ML-r2SCAN+rVV10 predicts that Ba2Cl5Rb (1-11) (space group P-1, No. 2) has a γ_surf of 0.3 J/m^2.
ML-DFT-r2SCAN predicts that BiClGeO2 (001) (space group Cmcm, No. 63) has a γ_surf of 0.4 J/m^2.